# Predictions of a model fitted to DFT for possibly hypothetical materials (not first-principles results)

Sc₂NiIr₃ (space group R3̄m) was studied in ML-r2SCAN meta-GGA, where its ε1 at 633 nm equals -6.
Within ML-r2SCAN meta-GGA, RhIrSbSn (space group Pm) is found to have an ε1 at 633 nm of 5.
TiZrRhRu (space group P4mm) was studied in ML-r2SCAN meta-GGA, where its ε1 at 633 nm equals 8.
BaHf₂Mg₃ (space group P4/mmm) was studied in ML-r2SCAN meta-GGA, where its ε1 at 633 nm equals -3.
Ta₂VFe₃Si₃C (space group Immm) was studied in ML-r2SCAN meta-GGA, where its ε1 at 633 nm equals 5.
Within ML-r2SCAN meta-GGA, MgRuSn (space group Pnma) is found to have an ε1 at 633 nm of 0.
Within ML-r2SCAN meta-GGA, Y₂PtSn (space group Fm3̄m) is found to have an ε1 at 633 nm of 3.
Ti₆RhBi₂ (space group P6̄2m) was studied in ML-r2SCAN meta-GGA, where its ε1 at 633 nm equals 1.
BaMg₁₀Au₄ (space group R3) was studied in ML-r2SCAN meta-GGA, where its ε1 at 633 nm equals -15.
La₆GaSn (space group P4/mmm) was studied in ML-r2SCAN meta-GGA, where its ε1 at 633 nm equals -11.
Y2Ag2Sn (space group P4/mbm) was studied in ML-r2SCAN meta-GGA, where its ε1 at 633 nm equals -1.
Y₂CuP (space group Cmcm) was studied in ML-r2SCAN meta-GGA, where its ε1 at 633 nm equals 4.
Sc₇Zr (space group Pmm2) was studied in ML-r2SCAN meta-GGA, where its ε1 at 633 nm equals 0.
Sc4BiGe2 (space group Cmcm) was studied in ML-r2SCAN meta-GGA, where its ε1 at 633 nm equals 7.
NbPd₆Al₅ (space group Immm) was studied in ML-r2SCAN meta-GGA, where its ε1 at 633 nm equals -6.
YPd2P2 (space group P4/nmm) was studied in ML-r2SCAN meta-GGA, where its ε1 at 633 nm equals 1.